# Machine-learning estimates for known or invented materials (not simulated directly)

| Formula | Symmetry | Case | Method | Result |
|---|---|---|---|---|
| BaMo2(As2O7)2 | I4/m | at 300 K | ML-r²SCAN+U | κL (isotopically pure) 1.82 W/(m K) |
| orthorhombic Cd₂Hg₂Te₂SeS | Pmc2₁ | temperature: 300 | ML-r²SCAN+rVV10 | κL (avg., isotopically pure, 300 K, r2SCAN-BTE) 0.51 W/(m K) |
| tetragonal Be₃AlZn₃CdAgTe₉ | I4̄ | temperature: 300 | ML-r2SCAN meta-GGA | κL (avg., isotopically pure, 300 K, r2SCAN-BTE) 5.5 W/(m K) |
| tetragonal AgBe₂GaS₄ | I4̄2m | temperature: 300 | ML-r2SCAN meta-GGA | κL (avg., isotopically pure, 300 K, r2SCAN-BTE) 7.6 W/(m K) |
| orthorhombic WTcO₂S₂ | Pmc2₁ | temperature: 300 | ML-r²SCAN+rVV10 | κL (avg., isotopically pure, 300 K, r2SCAN-BTE) 41 W/(m K) |
| hexagonal Sc(IO₃)₃ | P6₃ | at a temperature of 300 K | ML-r2SCAN meta-GGA | κL (isotopically pure) 1.19 W/(m K) |
| NaAg7BrCl7 | Pm | at 300 K | ML-r²SCAN+rVV10 | κL (isotopically pure) 0.311 W/(m K) |
| tetragonal SrClF | P4/nmm | at a temperature of 300 K | ML-r2SCAN meta-GGA | κL (isotopically pure) 3.3 W/(m K) |
| Sr4Mn3S10 | Cmce | at 300 K | ML-r²SCAN+U | κL (isotopically pure) 0.90 W/(m K) |
| tetragonal LaTe₂O₅Br | I4/mmm | - | ML-r2SCAN meta-GGA | κL (avg., isotopically pure, 300 K, r2SCAN-BTE) 2.35 W/(m K) |
| monoclinic PbCaSe₂ | P2₁/c | temperature: 300 | ML-r²SCAN+rVV10 | κL (avg., isotopically pure, 300 K, r2SCAN-BTE) 1.51 W/(m K) |
| rhombohedral K₈TlPb₆BiO₁₂ | R3 | temperature: 300 | ML-r2SCAN meta-GGA | κL (avg., isotopically pure, 300 K, r2SCAN-BTE) 0.82 W/(m K) |
| CaSr3Te4 | Pm-3m | at 300 K | ML-r²SCAN+rVV10 | κL (isotopically pure) 8.2 W/(m K) |
| tetragonal Al₃Au₃Se₈O₄ | I4₁md | at a temperature of 300 K | ML-r2SCAN meta-GGA | κL (isotopically pure) 1.65 W/(m K) |
| rhombohedral Y₃TlMo₂Se₈ | R3̄m | at a temperature of 300 K | ML-r²SCAN+rVV10 | κL (isotopically pure) 0.94 W/(m K) |
| YSiSe3S | P-1 | at 300 K | ML-r²SCAN+rVV10 | κL (isotopically pure) 1.75 W/(m K) |
| rhombohedral Mg₂YCr₃Se₈ | R3̄m | at a temperature of 300 K | ML-r2SCAN meta-GGA | κL (isotopically pure) 8.1 W/(m K) |
| orthorhombic YMgScS₄ | Imma | at a temperature of 300 K | ML-r2SCAN meta-GGA | κL (isotopically pure) 8.1 W/(m K) |
| CrInGa2S4 | P21/m | at 300 K | ML-r²SCAN+rVV10 | κL (isotopically pure) 2.54 W/(m K) |
| orthorhombic ordered Zn₀.₅Hg₀.₅Te | Pmn2₁ | at a temperature of 300 K | ML-r²SCAN+rVV10 | κL (isotopically pure) 1.00 W/(m K) |
| Rb3GaN2 | Pbca | temperature: 300 | ML-r²SCAN+rVV10 | κL (avg., isotopically pure, 300 K, r2SCAN-BTE) 0.91 W/(m K) |
| YbBrF | P4/nmm | at 300 K | ML-r2SCAN meta-GGA | κL (isotopically pure) 2.23 W/(m K) |
| orthorhombic KNd₂CuS₄ | Cmcm | at a temperature of 300 K | ML-r2SCAN meta-GGA | κL (isotopically pure) 2.21 W/(m K) |
| orthorhombic Si₃Bi₄O₁₂ | Fdd2 | at a temperature of 300 K | ML-r2SCAN meta-GGA | κL (isotopically pure) 1.18 W/(m K) |
| rhombohedral ZnI₂ | R3̄m | at a temperature of 300 K | ML-r²SCAN+rVV10 | κL (isotopically pure) 0.96 W/(m K) |
| KBaYMoO6 | F-43m | temperature: 300 | ML-r2SCAN meta-GGA | κL (avg., isotopically pure, 300 K, r2SCAN-BTE) 3.03 W/(m K) |
| LiTiRhSi | F-43m | at 300 K | ML-r2SCAN meta-GGA | κL (isotopically pure) 21.8 W/(m K) |
| ThSiC2 | P212121 | temperature: 300 | ML-r²SCAN+rVV10 | κL (avg., isotopically pure, 300 K, r2SCAN-BTE) 6.4 W/(m K) |
| orthorhombic BaCe₂PtO₅ | Pnma | temperature: 300 | ML-r2SCAN meta-GGA | κL (avg., isotopically pure, 300 K, r2SCAN-BTE) 1.36 W/(m K) |
| Be3Zn3Se2S4 | Fdd2 | - | ML-r²SCAN+rVV10 | κL (avg., isotopically pure, 300 K, r2SCAN-BTE) 16.4 W/(m K) |
| Sn3W2O9 | C2 | temperature: 300 | ML-r2SCAN meta-GGA | κL (avg., isotopically pure, 300 K, r2SCAN-BTE) 1.06 W/(m K) |
| Ca5MgS6 | C2/m | at 300 K | ML-r2SCAN meta-GGA | κL (isotopically pure) 8.1 W/(m K) |